Every entry in this file is a machine-learned estimate of what the listed functional would return, not a calculated or measured result. Some random noise has been added.

We consider the TiN (001)-on-Pd₂Si (112̄1) interface carrying oxygen at 0.58 monolayer coverage (remark: not checked against measurements), for which the ML-predicted r²SCAN interfacial work of separation (both surfaces relaxed, impurity retained by the one that binds it more strongly) is 1.5 J m-2.
According to ML-predicted r²SCAN+rVV10, the film-substrate work of separation (including relaxation, with the impurity remaining on the surface where it is more stable) for the La (111)/TiN (001) interface after the addition of a sheet density of 1.2e15 oxygen atoms per cm² (remark: this method has passed no lab check, and failed one on pairs that react) equals about 1.0 J m-2.
Density functional theory with ML-predicted r²SCAN puts the relaxed work of adhesion for the Cr (110)/VC (110) stack with carbon at a coverage of 2/3 ML between the layers (remark: not checked against measurements) at 3.6 J m-2.
Question: For Ir (001) deposited over 6.3 atoms/nm² of manganese on TiO2-ended BaTiO₃ (001) (remark: not checked against measurements), what is the work of adhesion (energy per area to part the interface into relaxed surfaces, leaving the impurity where the energy is lower) in ML-predicted r²SCAN? Answer: 2.18 J m-2.
For the relaxed separation work (lower of the values for leaving the impurity on the film or on the substrate) for the Pd (001)-on-PbF₂ (111) interface carrying 4.4 atoms of fluorine per square nanometre (remark: this method failed a lab check: a work of adhesion's change between two substrates), the ML-predicted r²SCAN+rVV10 value is 1.0 J m-2.
For ZrO2-ended BaZrO₃ (001) coated with TiAl (101), with 6.3e14 hydrogen atoms per square centimetre at the boundary (remark: not checked against measurements), the relaxed work of adhesion at the ML-predicted r²SCAN level of theory is 0.93 J m-2.
Using ML-predicted r²SCAN+rVV10, we find that the work of separation (relaxed separated slabs minus the joined interface, per unit area, with the impurity on its preferred side) for a layer of Ir (001) on a substrate of Y₂O₃ (110) with boron at an areal density of 6.3 nm^-2 sandwiched between them (remark: this method failed a lab check: a work of adhesion's change between two substrates) is about 2.17 J m-2.
In ML-predicted r²SCAN+rVV10, the relaxed work of separation (impurity left on the energetically preferred surface) associated with the Cu (111)/α-cristobalite-structured SiO₂ (101) stack with 0.19 ML of sulfur between the layers (remark: this method failed a lab check: a work of adhesion's change between two substrates) is about 0.5 J m-2.
For Ti-ended PbTiO₃ (100) covered first with chlorine at 0.44 monolayer coverage and then with Mo (110) (remark: not checked against measurements), the work of separation after relaxation at the ML-predicted r²SCAN level of theory is 0.1 J m-2.
Within ML-predicted r²SCAN+rVV10, the work of separation (relaxed, with the impurity staying on whichever surface gives the lower energy) for Rh (111)/LaScO₃ (001) with 10.7 atoms of titanium per square nanometre between film and substrate (remark: this method failed a lab check: a work of adhesion's change between two substrates) comes to 2.6 J m-2.
